Estimated by a model fitted to DFT

Crystal & Functional & Remark & Result \\
\hline
R-3m PtCoO2(0001) on Pmmn CuTe(001) & surrogate r²SCAN+rVV10 & - & work of separation per unit area 2.62 J/m2 \\
YbPd(111) (Pm$\bar{3}$m) grown on NbB$_2$(0001) (P6/mmm) & surrogate r²SCAN+rVV10 & - & work of separation per unit area 3.74 J/m2 \\
P213 CoSi(110) on Pn-3m Cu2O(110) & surrogate r²SCAN+rVV10 & this method failed a lab check: work of separation & work of separation per unit area 2.5 J/m2 \\
I4/mcm Mo2B(001) on Pnma Cr3C(011) & surrogate r²SCAN+rVV10 & - & work of separation per unit area 5.52 J/m2 \\
Re(10$\bar{1}$0) (P6$_3$/mmc) grown on ZrB$_{12}$(100) (Fm$\bar{3}$m) & surrogate r²SCAN+rVV10 & - & work of separation per unit area 4.86 J/m2 \\
Tm$_2$O$_2$S(0001) (P$\bar{3}$m1) grown on ZnS(10$\bar{1}$0) (P6$_3$mc) [4H polytype] & surrogate r²SCAN+rVV10 & - & work of separation per unit area 0.8 J/m2 \\
Hf(0001) (P6$_3$/mmc) grown on Y$_4$C$_5$(010) (Pbam) & surrogate r²SCAN+rVV10 & - & work of separation per unit area 3.83 J/m2 \\
Fd-3m MgCu2(110) on Im-3m Cs(110) & surrogate r²SCAN+rVV10 & - & work of separation per unit area 0.77 J/m2 \\
MnIr(112) (P4/mmm) grown on YScO$_3$(100) (Pnma) & surrogate r²SCAN+rVV10 & this method failed a lab check: work of separation & work of separation per unit area 2.09 J/m2 \\
CuInSe$_2$(101) (I$\bar{4}$2d) grown on ZrCl$_2$(0001) (R3m) & surrogate r²SCAN+rVV10 & - & work of separation per unit area 0.2 J/m2 \\
LaGa$_2$(10$\bar{1}$2) (P6/mmm) grown on RuO$_2$(110) (P4$_2$/mnm) & surrogate r²SCAN+rVV10 & - & work of separation per unit area 3.08 J/m2 \\
Pm-3m ZrRh3(100) on Pnma CaH2(011) & surrogate r²SCAN+rVV10 & this method failed a lab check: work of separation & work of separation per unit area 2.46 J/m2 \\
PtCoO$_2$(11$\bar{2}$0) (R$\bar{3}$m) grown on CoB(001) (Pnma) & surrogate r²SCAN+rVV10 & - & work of separation per unit area 2.84 J/m2 \\
Au(001) on a SrO-terminated SrTiO$_3$(001) substrate & surrogate r²SCAN+rVV10 & this method failed a lab check: a work of adhesion's change between two substrates & interface separation energy 0.85 J/m2 \\
Pnma Ru2Si(010) on I-43m Pd16S7(110) & surrogate r²SCAN+rVV10 & - & work of separation per unit area 3.14 J/m2 \\
P63/mmc Ti(10-11) on Fd-3m LaNi2(111) & surrogate r²SCAN+rVV10 & - & work of separation per unit area 2.95 J/m2 \\
CuAl(11$\bar{2}$) (C2/m) grown on BaMg$_2$P$_2$(10$\bar{1}$1) (P$\bar{3}$m1) & surrogate r²SCAN+rVV10 & this method failed a lab check: work of separation & work of separation per unit area 1.22 J/m2 \\
Pmmn Cu3Ge(100) on Fddd Ag2SeO4(001) & surrogate r²SCAN+rVV10 & this method failed a lab check: work of separation & work of separation per unit area 1.19 J/m2 \\
P63/m Ti3Se4(11-20) on Pnma PdSi(011) & surrogate r²SCAN+rVV10 & - & work of separation per unit area 0.73 J/m2 \\
Mo$_3$Te$_4$(10$\bar{1}$1) (R$\bar{3}$) grown on TiO$_2$(110) (P4$_2$/mnm) & surrogate r²SCAN+rVV10 & this method failed a lab check: work of separation & work of separation per unit area 0.27 J/m2 \\
Mg(0001) on a MgWO$_4$(010) substrate & surrogate r²SCAN+rVV10 & this method failed a lab check: a work of adhesion's change between two substrates & interface separation energy 0.61 J/m2 \\
NbIr(101) (P4/mmm) grown on Pd$_3$Sn(111) (Pm$\bar{3}$m) & surrogate r²SCAN+rVV10 & - & work of separation per unit area 3.97 J/m2 \\
Ti$_2$Se(010) (Pnnm) grown on Au(111) (Fm$\bar{3}$m) & surrogate r²SCAN+rVV10 & - & work of separation per unit area 2.61 J/m2 \\
Pd$_{20}$Te$_7$(11$\bar{2}$0) (R$\bar{3}$) grown on Ca(111) (Fm$\bar{3}$m) & surrogate r²SCAN+rVV10 & - & work of separation per unit area 2.58 J/m2 \\
PdGa(111) (P2$_1$3) grown on YSi$_2$(11$\bar{2}$0) (P6/mmm) & surrogate r²SCAN+rVV10 & - & work of separation per unit area 2.72 J/m2 \\
Be(0001) on Ni2Si(101) (Co2Si structure) & surrogate r²SCAN+rVV10 & this method has passed no lab check, and failed one on pairs that react & interface separation energy 3.38 J/m2 \\
C(100) (Fd$\bar{3}$m) grown on KLaO$_2$(10$\bar{1}$4) (R$\bar{3}$m) & surrogate r²SCAN+rVV10 & - & work of separation per unit area 2.18 J/m2 \\
FeNi$_3$(100) (Pm$\bar{3}$m) grown on Y$_2$BiO$_2$(101) (I4/mmm) & surrogate r²SCAN+rVV10 & - & work of separation per unit area 1.78 J/m2 \\
RuO$_2$(101) (P4$_2$/mnm) grown on TaB$_2$(0001) (P6/mmm) & surrogate r²SCAN+rVV10 & - & work of separation per unit area 5.01 J/m2 \\
HfGe$_2$(021) (Cmcm) grown on CaZrO$_3$(100) (Pnma) & surrogate r²SCAN+rVV10 & this method failed a lab check: work of separation & work of separation per unit area 0.83 J/m2 \\
YGe(010) (Cmcm) grown on Au(100) (Fm$\bar{3}$m) & surrogate r²SCAN+rVV10 & - & work of separation per unit area 2.76 J/m2 \\
Pbcn FeAl3Si2(001) on Fm-3m CaSe(100) & surrogate r²SCAN+rVV10 & this method failed a lab check: work of separation & work of separation per unit area 1.04 J/m2 \\